{"formula": "FrYZnSe3", "sg": "Cmcm", "xc": "ML-r2SCAN and r2SCAN+rVV10", "static k value": 10.7}
{"formula": "Nb2CS2 contact to MoTe2 monolayer", "xc": "ML-r2SCAN+rVV10 with HSE06 band edges", "remark": "this method failed a lab check", "n-type barrier height [eV]": 1.39}
{"formula": "P-6m2 WN(0001) on Pnma BaCl2(001)", "xc": "ML-r2SCAN+rVV10 with HSE06 band edges", "remark": "this method failed a lab check", "n-type barrier height [eV]": 1.92}
{"formula": "Pm-3m BaZrO3(110)/R-3m RbYS2(10-14)", "xc": "ML-r2SCAN+rVV10 with HSE06 band edges", "band offset VBM(film) − VBM(substrate) [eV]": -1.90}
{"formula": "Li4P3", "sg": "I4/mmm, #139", "xc": "ML-r2SCAN", "orientation-averaged linear expansion coefficient α(300 K) [ppm/°C]": 26.2}
{"formula": "W13Au3", "sg": "Amm2, #38", "xc": "ML-r2SCAN", "room-temperature resistivity [μΩ-cm]": 23.2}
{"formula": "BaAsSe3", "sg": "P21/c, #14", "case": "point defect O(Se)", "xc": "ML-r2SCAN+rVV10 with HSE06 band edges", "remark": "further charges may be stable", "acceptor ionization energy (0/1-) [eV]": 2.18}
{"formula": "41.2SnO2·33.8HfO2·15In2O3·10Al2O3 glass", "xc": "ML-r2SCAN", "remark": "a learned potential made the glass", "static k value": 15.2}
{"formula": "PbSn/HfO2", "xc": "ML-r2SCAN", "remark": "a learned potential made the glass; this method failed a lab check", "EWF [eV]": 4.21}
{"formula": "P4/mmm TaRu(101)/P3121 Te(10-10) contact", "xc": "ML-r2SCAN+rVV10 with HSE06 band edges", "remark": "this method failed a lab check", "n-type barrier height [eV]": 0.33}
{"formula": "Pnnm Zr2Se(010)/I-42d ZnGeAs2(110) contact", "xc": "ML-r2SCAN+rVV10 with HSE06 band edges", "remark": "this method failed a lab check", "n-type barrier height [eV]": 0.57}
{"formula": "YPTeS3", "sg": "P-1, #2", "xc": "ML-r2SCAN+rVV10", "conduction-band effective mass [m_e]": 0.83}
{"formula": "I4/mmm MoSi2(110)/R-3m Sb2Te3(0001) contact", "xc": "ML-r2SCAN+rVV10 with HSE06 band edges", "remark": "this method failed a lab check", "n-type barrier height [eV]": -0.25}
{"formula": "23.5Al2O3·43.2SiO2·33.3MgO glass", "xc": "an ML model of a learned potential", "mass per unit volume [g/cm³]": 2.64}
{"formula": "(100) Ba4Sn3S7 surface", "sg": "Fm-3m, #225", "xc": "ML-r2SCAN", "ionization energy [eV]": 3.96}
{"formula": "SrTaO3", "sg": "Pnma", "case": "(100) surface", "xc": "ML-r2SCAN", "γ_surf [J/m^2]": 1.32}
{"formula": "ordered Zr1.75Ti0.25GaBi3", "sg": "P-3m1, #164", "xc": "ML-r2SCAN", "modulus of rigidity [GPa]": 38.7}
{"formula": "Pnma Sb2Se3(100) on R-3m Ba3As2O8(01-12)", "xc": "ML-r2SCAN+rVV10", "remark": "this method failed a lab check", "W_sep [J/m^2]": 0.38}
{"formula": "Y2Ti3O9", "sg": "Pmc21, #26", "xc": "ML-r2SCAN and HSE06", "static k value": 58.0}
{"formula": "(100) BaCdSbF surface", "sg": "P4/nmm, #129", "case": "from the bulk band edges", "xc": "ML-HSE06", "ionization energy [eV]": 3.54}
{"formula": "Pb(111) contact to Bi2Te3 monolayer", "xc": "ML-r2SCAN+rVV10", "unrelaxed W_sep [J/m^2]": 0.43}
{"formula": "Ba0.5Sr0.5TiO3/LaGaO3 interface, pseudomorphic on SrTiO3(001)", "xc": "an ML model of a dielectric-dependent hybrid+SOC", "remark": "this method failed a lab check", "band offset VBM(first layer) − VBM(second layer) [eV]": 0.43}
{"formula": "Fr2TlYCl6", "sg": "Fm-3m, #225", "xc": "ML-r2SCAN", "compression modulus [GPa]": 21.9}
{"formula": "(101) CoNiPt6 surface", "sg": "P4/mmm, #123", "xc": "ML-r2SCAN", "workfunction [eV]": 5.00}